β-In0.25Ga1.75O3/β-Al0.75In0.5Ga0.75O3 heterojunction, pseudomorphic on β-Al1.25In0.25Ga0.5O3(−201)
functional: an ML model of a dielectric-dependent hybrid + SOC
remark: this method failed a lab check
barrier height for electrons going from β-In0.25Ga1.75O3 to β-Al0.75In0.5Ga0.75O3: 0.2 eV

β-Al0.75Ga1.25O3/β-AlGaO3 heterojunction, pseudomorphic on β-Al0.75In0.25GaO3(−201)
functional: an ML model of a dielectric-dependent hybrid + SOC
remark: this method failed a lab check
barrier height for electrons going from β-Al0.75Ga1.25O3 to β-AlGaO3: 0.3 eV

β-Al0.5Ga1.5O3/β-Al1.25In0.25Ga0.5O3 heterojunction, pseudomorphic on β-Al0.75Ga1.25O3(001)
functional: an ML model of a dielectric-dependent hybrid + SOC
remark: this method failed a lab check
barrier height for electrons going from β-Al0.5Ga1.5O3 to β-Al1.25In0.25Ga0.5O3: 0.2 eV

β-Al0.25In0.25Ga1.5O3/β-Al1.5In0.25Ga0.25O3 heterojunction, pseudomorphic on β-AlGaO3(001)
functional: an ML model of a dielectric-dependent hybrid + SOC
remark: this method failed a lab check
barrier height for electrons going from β-Al0.25In0.25Ga1.5O3 to β-Al1.5In0.25Ga0.25O3: 0.9 eV